| compound | symmetry | theory | result |
|---|---|---|---|
| SnK2Br | #194 | ML-r2SCAN+rVV10, from the Fermi surface | mean plasma frequency 1.60 eV |
| Pb2CuRh5Y2 | #127 | ML-r2SCAN | plasma frequency 3.00 eV |
| Tl3Pd4 | #148 | ML-r2SCAN | plasma frequency 4.08 eV |
| BiSb3Se6 | #166 | ML-r2SCAN+rVV10 | plasma frequency 0.60 eV |
| Bi2In4LaBa | #123 | ML-r2SCAN | plasma frequency 4.57 eV |
| Cu5Se3 | Immm | ML-r2SCAN | plasma frequency 2.93 eV |
| AlRu3Hf2 | #123 | ML-r2SCAN | plasma frequency 5.08 eV |
| Co16CeSi3N3 | #107 | ML-r2SCAN | plasma frequency 1.94 eV |
| IrCu4Ga6Mg4 | #38 | ML-r2SCAN | plasma frequency 5.02 eV |
| Zn30Ag5As2Au3 | #4 | ML-r2SCAN | plasma frequency 4.19 eV |
| MnCo2Au3Se6 | C2/m | ML-r2SCAN+rVV10 | plasma frequency 1.66 eV |
| Hf3Zr3CoGa2 | P-62m | ML-r2SCAN, from the Fermi surface | mean plasma frequency 3.62 eV |
| TlHf2P | #63 | ML-r2SCAN | plasma frequency 3.10 eV |
| Co5Sc12N | #12 | ML-r2SCAN+rVV10 | plasma frequency 1.47 eV |
| SrY2Sn9 | P4/mmm | ML-r2SCAN | plasma frequency 6.06 eV |
| PdPtNb2 | #123 | ML-r2SCAN | plasma frequency 6.48 eV |
| Ga2Ta2Hf | #127 | ML-r2SCAN | plasma frequency 4.27 eV |
| Zr3HfC2Sb2 | #156 | ML-r2SCAN | plasma frequency 4.85 eV |
| Rh2SnPt | Pmmn | ML-r2SCAN | plasma frequency 3.97 eV |
| Rb3PaPu2Se6 | C2/m | ML-r2SCAN+rVV10 | plasma frequency 0.41 eV |
| Pt10Ir5Ni12Co12 | #132 | ML-r2SCAN | plasma frequency 4.49 eV |
| AlZn11La | #12 | ML-r2SCAN | plasma frequency 5.29 eV |
| Pt3NbSi | #129 | ML-r2SCAN | plasma frequency 4.31 eV |
| Al6PdMg2 | #164 | ML-r2SCAN | plasma frequency 5.60 eV |
| Y16AlZn7Ga48 | Pmc21 | ML-r2SCAN | plasma frequency 3.09 eV |
| AuTe2F | Cm | ML-r2SCAN+rVV10 | plasma frequency 0.84 eV |
| Hf3YC4 | #13 | ML-r2SCAN | plasma frequency 4.65 eV |
| Al8Rh4La | #139 | ML-r2SCAN | plasma frequency 3.98 eV |
| Zn4Ni4Sc3 | #71 | ML-r2SCAN | plasma frequency 3.96 eV |
| Pd2FeNb6 | #225 | ML-r2SCAN | plasma frequency 3.55 eV |
| TlRh4Rb2As3 | #115 | ML-r2SCAN | plasma frequency 3.07 eV |
| Y3AlCu14Pd11 | Fddd | ML-r2SCAN | plasma frequency 3.69 eV |